Rough figures, taken from calculations and perturbed at random.

In approximate r²SCAN (VASP, on a learned potential's structure, cutoff ev: 450, mesh ang: 45), the segregation energy per point defect associated with a Σ19(331) grain boundary in Cu with S for its roomy atom, in a 2-fold cell is about -0.86 eV.
Based on approximate r2SCAN meta-GGA, the segregation energy per point defect for a Σ5(310) boundary in Mo with co-segregated C (interstitial positions 1 and 2) and O (small-volume substitutional position) is estimated at -1.3 eV.
The table lists the approximate r²SCAN (VASP, on a learned potential's structure, cutoff ev: 450, mesh ang: 32, semicore: True) segregation energy per point defect for the Rh Σ11(113) grain boundary with P at interstitial site 1 as about -0.9 eV.
Applied to a Σ5 twist (100) grain boundary in Cu with S in hole 1 and S for its tight atom, approximate r2SCAN meta-GGA gives the segregation energy per point defect as -0.64 eV.
Approximate r2SCAN meta-GGA | a Σ5(310) grain boundary in Co with S at interstitial site 1 and B at interstitial site 3 | segregation energy per point defect | -1.85 eV
If you need the segregation energy per point defect for the Rh Σ11(113) grain boundary with P at interstitial site 1, approximate r²SCAN (Ansatz, on a learned potential's structure, coarse mesh) gives about -0.68 eV.
The approximate LDA (Quantum ESPRESSO, on a learned potential's structure) prediction for the segregation energy per point defect of a Σ9(221) grain boundary in Cu with C in hole 1 and C for its roomy atom and S for its tight atom is -1.1 eV.
Going by approximate r2SCAN meta-GGA, the segregation energy per point defect for a (11-23) ruthenium grain boundary with sulfur in interstice 2 and the host atom removed from the spacious site should be about -2.9 eV.
The approximate r²SCAN (VASP, on a learned potential's structure, cutoff ev: 450, mesh ang: 32) result for the segregation energy per point defect of a 2-fold supercell of the Σ5(210) grain boundary in copper with sulfur replacing the host atom at the small-volume site is about -1.08 eV.
